## Ca1 Mg1 O6 Y2 (space group P2_1/c)
ML-r2SCAN results
bulk modulus: 138 GPa